A fitted model's guesses for materials that may not exist (not calculations).

* La2ZrTc3As2P [I-42m]: ML-DFT (r2SCAN) plasma energy 2.74 eV
* SmVO<sub>4</sub> [P2<sub>1</sub>/c, monoclinic]: ML-DFT (r2SCAN) hole effective mass 4.7 m0
* Cs5Na2Co2MoCl14 [P-3]: ML-hybrid DFT (HSE06) optical dielectric constant 2.87
* CdGa<sub>2</sub>GeN<sub>4</sub> [I-42m, tetragonal]: ML-DFT (r2SCAN) ε<sub>∞</sub> (r2SCAN) 6.02
* amorphous P24Ge5Te44Se27: ML-r2SCAN with HSE06's shift (remark: a learned potential made the glass; this method failed a lab check) estimated optical gap E<sub>opt</sub> from Tauc extrapolation 0.85 eV
* Sr<sub>6</sub>PtTi<sub>5</sub>O<sub>18</sub> [P-3, trigonal]: ML-DFT (r2SCAN) hole effective mass 3.7 m0
* Ir8Sn2Ni [P4/mmm], (102) surface: ML-DFT (r2SCAN) work function Φ 4.87 eV
* Ga<sub>0.625</sub>Al<sub>0.375</sub>N–ZnO heterointerface on a (0001) ZnO substrate: ML-HSE06 + spin-orbit coupling (remark: this method failed a lab check) VBM of the first layer relative to the second layer -0.21 eV